Neural-network predictions for known or invented materials (not calculations):

We ran ML-r²SCAN+U on monoclinic FeInVF₆ [C2, monoclinic] (300 K) and found that its lattice contribution to thermal conductivity in the isotopically pure limit is 0.92 W m-1 K-1. We ran ML-r²SCAN+rVV10 on C10H10FNO3Te [P-1] and found that its effective mass of a hole (m*h) is 6.0 m0. We ran ML-HSE06 on a vacancy on the S sublattice in rhombohedral CsNdS₂ [R3̄m, rhombohedral] (remark: further charges may be stable; 4f levels left out) and found that its (1+/0) donor level above the valence band is 2.90 eV. When tetragonal La₁₁Mn₆In₃Sn₂Pd₄ [P4/mmm, tetragonal] is calculated with ML-r²SCAN, the estimated E_gap is 0.00 eV. We ran ML-r²SCAN+rVV10 on the CuZn(110)/1L phosphorene junction and found that its unrelaxed interfacial cleavage energy is 1.00 J/m^2. When the (1-11) surface of CeNbTl6Cu2S8 [P1] is calculated with ML-r²SCAN+rVV10, the VBM depth below vacuum is 4.04 eV. We ran ML-r²SCAN+rVV10 on monoclinic Sn₃Te₂S₁₀(001) [C2/m, monoclinic] and found that its VBM depth below vacuum is 6.33 eV. We ran ML-r²SCAN on GdAl2Sn3As3O12 [Fdd2] and found that its effective mass of a hole (m*h) is 2.08 m0.